Estimated by a model fitted to DFT

monoclinic HfO<sub>2</sub>, Ba–P defect pair (Ba<sub>Hf</sub>–P<sub>O</sub>) | ML-HSE06 | binding energy (positive if they attract) (Ba_Hf(-2) + P_O(-1) → Ba_Hf–P_O(-3)) -0.21 eV